According to ML-r²SCAN+rVV10, Sb(BF4)F4 in P-43m has an electron effective mass of 1.01 m_0.